Neural-network predictions for possibly hypothetical materials (not calculations)

compound	space group	method	predicted E_g [eV]
monoclinic In7GaO12	C2/c, #15	ML-hybrid DFT (HSE06)	2.65
monoclinic OsYAs6	C2/m, #12	ML-hybrid DFT (HSE06)	0.00
LaTl2Mo3P2S14	C2/m	an ML model of an optimally tuned hybrid with spin-orbit coupling	2.27
Mg23TiAl7Ir3Rh28	P4/m	ML-hybrid DFT (HSE06)	0.00
rhombohedral Rb3Pa3ZrS8	R-3m, #166	ML-hybrid DFT (HSE06)	0.00
rhombohedral Ca3Bi2Al2S3	R32, #155	ML-hybrid DFT (HSE06)	1.73
Hg2ZnO3	Pc	ML-hybrid DFT (HSE06)	1.32
monoclinic Fe2Sb3I	C2/c, #15	an ML model of an optimally tuned hybrid with spin-orbit coupling	0.79